# Estimates from a network trained on simulations

With ML-r2SCAN+rVV10, we obtain for a (110)-oriented surface of TiO2 (titanium(IV) oxide) in P4_2/mnm an E_vac − E_VBM of 7.68 eV.
Calculations on a (111)-oriented surface of RuRb4F3 in Cmcm with ML-r2SCAN+rVV10 yield an E_vac − E_VBM of 1.69 eV.
Calculations on the (100) surface of YAlB2O6 in Fmm2 with ML-r²SCAN yield an E_vac − E_VBM of 6.89 eV.
Calculations on a (102)-oriented surface of Zn2SiTe4 in I-42m with ML-r²SCAN yield an E_vac − E_VBM of 5.46 eV.
Calculations on a (010)-oriented surface of Cu2K4Te2S in P-1 with ML-r²SCAN yield an E_vac − E_VBM of 3.07 eV.
With ML-r²SCAN, we obtain for a (001)-oriented surface of NbRaNaO4 in P2_1/m an E_vac − E_VBM of 5.47 eV.
With ML-r²SCAN, we obtain for a (10-1)-oriented surface of InTl3Sb2Te2O4 in C2/m an E_vac − E_VBM of 4.45 eV.
Calculations on a (011)-oriented surface of RbCs4Cl5 in Immm with ML-r2SCAN+rVV10 yield an E_vac − E_VBM of 5.92 eV.
With ML-r2SCAN+D4, we obtain for a (010)-oriented surface of AsPSe3 in Pnn2 an E_vac − E_VBM of 5.57 eV.
Calculations on a (001)-oriented surface of GaFeLa2O6 in P2_1/c with ML-r²SCAN yield an E_vac − E_VBM of 4.71 eV.
Calculations on a (001)-oriented surface of LiAlCr2O8 in C2/m with ML-r²SCAN yield an E_vac − E_VBM of 7.36 eV.
Calculations on a (10-1)-oriented surface of CaBaGeS4 in P2_1/m with ML-r²SCAN yield an E_vac − E_VBM of 4.75 eV.
With ML-r²SCAN, we obtain for a (100)-oriented surface of PtCaSrO4 in Pbam an E_vac − E_VBM of 3.57 eV.
Calculations on a (100)-oriented surface of GeC6P2H18Cl4 in P2_1/c with ML-r2SCAN+rVV10 yield an E_vac − E_VBM of 6.35 eV.
Calculations on a (11-2)-oriented surface of NbGaCa2Si2O10 in P-1 with ML-r²SCAN yield an E_vac − E_VBM of 6.79 eV.
With ML-r2SCAN+rVV10, we obtain for a (110)-oriented surface of USc2Tl2Se6 in C2/m an E_vac − E_VBM of 4.76 eV.
Calculations on a (11-22)-oriented surface of Cr3InTe3 in P6_3/m with ML-r²SCAN yield an E_vac − E_VBM of 4.55 eV.
Calculations on a (2-10)-oriented surface of Nb5HgBa24Br36 in P-3 with ML-r²SCAN yield an E_vac − E_VBM of 2.94 eV.
With ML-r²SCAN, we obtain for the (110) surface of Ga2SnTe in I-42d an E_vac − E_VBM of 4.62 eV.
With ML-r²SCAN, we obtain for a (001)-oriented surface of YTaO4 (yttrium orthotantalate) in I4_1/a an E_vac − E_VBM of 7.63 eV.
With ML-r²SCAN, we obtain for the (0001) surface of LiAsTeO6 in P-31c an E_vac − E_VBM of 8.06 eV.
With ML-r2SCAN+rVV10, we obtain for a (100)-oriented surface of C16H32N2O9 in C2 an E_vac − E_VBM of 5.38 eV.
With ML-r²SCAN, we obtain for a (101)-oriented surface of Zn2OSe in Pmmn an E_vac − E_VBM of 5.80 eV.
With ML-r2SCAN+rVV10, we obtain for a (310)-oriented surface of Hg2SiSe4 in I-4 an E_vac − E_VBM of 5.79 eV.
With ML-r²SCAN, we obtain for the (10-2) surface of K5TiAs3 in P21/c an E_vac − E_VBM of 2.22 eV.
With ML-r2SCAN+D4, we obtain for a (10-1)-oriented surface of Hf2O3Se in P2_1 an E_vac − E_VBM of 6.06 eV.
With ML-r²SCAN, we obtain for a (001)-oriented surface of VSiO5 in P4/n an E_vac − E_VBM of 7.91 eV.
With ML-r2SCAN+rVV10, we obtain for a (110)-oriented surface of Sr3SbP in Pm-3m an E_vac − E_VBM of 2.19 eV.
With ML-r2SCAN+rVV10, we obtain for the (10-10) surface of ZrMo3Se6I2 in P63/mmc an E_vac − E_VBM of 5.00 eV.
Calculations on a (010)-oriented surface of AgLi2Na2Br3Cl2 in Immm with ML-r²SCAN yield an E_vac − E_VBM of 5.96 eV.
With ML-r2SCAN+rVV10, we obtain for a (010)-oriented surface of AlZn2SbTe2 in Imm2 an E_vac − E_VBM of 5.11 eV.
With ML-r2SCAN+U, we obtain for the (010) surface of Ba2Co2ClF7 in P21/m an E_vac − E_VBM of 5.97 eV.